# Output of a DFT surrogate for real and hypothetical materials (not simulated directly)

We ran ML-r2SCAN on amorphous Ge28Sb15S57 (at.%) (remark: a learned potential made the glass) and found that its DC dielectric constant is 14.0.
We ran ML-r2SCAN on Y3RhO6 (R-3) and found that its low-frequency dielectric constant is 12.3.
When In0.5Ga0.5As/InAs, strained to InP (001) is calculated with ML-HSE06 with spin–orbit coupling (remark: this method failed a lab check), the barrier height for holes going from the first layer to the second layer is -0.14 eV.
We ran ML-HSE06 with spin–orbit coupling on In0.125Al0.875P/In0.125Ga0.875P, strained to GaAs (001) (remark: this method failed a lab check) and found that its barrier height for electrons going from the first layer to the second layer is 0.32 eV.
We ran ML-HSE06 on a lithium interstitial defect in cubic scandium(III) nitride (Fm-3m) (remark: further charges may be stable) and found that its (+1/0) charge transition level above the VBM is 0.91 eV.
When a film of ErGa3 on AlN(10-10) is calculated with ML-r2SCAN with HSE06 band edges (remark: this method failed a lab check; 4f levels left out), the barrier height ΦBn is 2.35 eV.
We ran ML-r2SCAN on monoclinic cobalt(II) pyrovanadate (P2_1/c) and found that its estimated energy gap is 1.16 eV.
When InAs0.6875P0.3125/In0.9375Ga0.0625As on GaAs(001) is calculated with ML-HSE06 with spin–orbit coupling (remark: this method failed a lab check), the barrier height for holes going from the first layer to the second layer is -0.14 eV.
We ran ML-HSE06 on trigonal Nb3TeIBr3Cl3 (P3m1) and found that its estimated energy gap is 1.52 eV.
When orthorhombic Cs2ThSe3 (Cmcm) is calculated with ML-HSE06, the estimated energy gap is 3.03 eV.
We ran ML-r2SCAN+rVV10 on tetragonal Mg3Te4Mo3 (I4/m) and found that its B0 is 50.6 GPa.
When Pd(001) deposited on ZnF2(110) is calculated with ML-r2SCAN+rVV10 with HSE06 band edges, the barrier height ΦBn is 1.85 eV.
We ran ML-r2SCAN on monoclinic La3Ir2Au4 (C2/m) and found that its plasma frequency ωp is 3.06 eV.
We ran ML-r2SCAN on monoclinic KGa4Al7Nb3O24 (Cm) and found that its low-frequency dielectric constant is 15.4.
We ran ML-r2SCAN on K in the Mo matrix (T = 800 K) and found that its Gibbs energy of GB segregation is -2.25 eV.
When Sr4ZnO5 (Cmcm) (temperature: 300) is calculated with ML-r2SCAN, the r2SCAN-BTE orientationally averaged lattice thermal conductivity at 300 K in the isotopically pure limit is 3.5 W/(m K).
We ran ML-RPBE on the (010) surface of AgBeGaSe3 (Cc) and found that its DFT (RPBE) adsorption energy for H* is 0.94 eV.
When tetragonal Mg5Te4 (I4/m) is calculated with ML-r2SCAN (remark: without LO-TO splitting), the highest phonon wavenumber at q = 0 (without LO–TO splitting) is 284 cm^-1.
We ran ML-r2SCAN on the (1-10) face of triclinic Ba3SrCa2W2O12 (P1) and found that its surface energy per unit area is 1.15 J/m².
We ran ML-r2SCAN on tetragonal Nb5Rh4Zn (P4/mmm) and found that its plasma frequency ωp is 6.08 eV.
We ran ML-r2SCAN on tetragonal Na4ReO4N (I4) and found that its estimated energy gap is 3.07 eV.
We ran ML-HSE06 with spin–orbit coupling on Al0.625Ga0.375P/In0.5Al0.5As0.5Sb0.5 on GaP(110) (remark: this method failed a lab check) and found that its barrier height for holes going from the first layer to the second layer is -1.64 eV.
We ran ML-r2SCAN+rVV10 on monoclinic Cs2Sc2Bi2O (C2/m) and found that its estimated energy gap is 0.61 eV.
We ran ML-r2SCAN with HSE06's shift on amorphous Al2O3–La2O3–Y2O3–HfO2 (45.4 mol% Al2O3, 29.6 mol% La2O3, 10.2 mol% Y2O3, 14.8 mol% HfO2) (remark: a learned potential made the glass; this method failed a lab check) and found that its estimated optical gap E_opt from Tauc extrapolation is 5.77 eV.